Machine-learning estimates, not calculations

| Crystal | Method | Remark | Ideal work of separation [J/m2] |
|---|---|---|---|
| Ta2Si(211) [I4/mcm]/NaI(100) [Fm-3m] | ML-estimated r2SCAN+rVV10 | this method failed a lab check: work of separation | 0.6 |
| Pm-3m LiTl(100) on P4/nmm BaHfN2(001) | ML-estimated r2SCAN+rVV10 | this method failed a lab check: work of separation | 0.7 |
| C2/m Ni3Sn4(20-1) on P63/mmc AuSn(10-11) | ML-estimated r2SCAN+rVV10 | - | 1.8 |
| HgI2(001) [P4_2/nmc]/SrSe(100) [Fm-3m] | ML-estimated r2SCAN+rVV10 | - | 0.3 |